Machine-learning estimates, not calculations

With surrogate HSE06, we obtain for Cl on Si's site next to interstitial Na in 4H-SiC a binding energy (positive if they attract) (between neutral defects) of 2.09 eV.